Estimates, from a fitted model

Right, the ML-estimated volume per atom V₀ of Cs2LiCrGe6N6 is 18.56 Å³.
Here, CaHfTlF7 has an ML-estimated mean atomic volume of 15.50 Å³.
The material of interest, InCuSe₁.₈₈S₀.₁₂, has an ML-estimated volume per atom of 24.1 Å³ per atom.
props['CsCuNi₃I₉']['ML-estimated volume per atom'] = '32 Å³ per atom'
Datasheet — Cu₂SbH₁₂C₄I₅
ML-estimated volume per atom ........ 17.81 Å³
The ML-estimated volume per atom characteristic of Ba₂Nb₂O₁₀S is 15.0 Å³.
Using NaH₆S₃ClPd₂? Its ML-estimated volume per atom V₀ is 14.2 Å^3.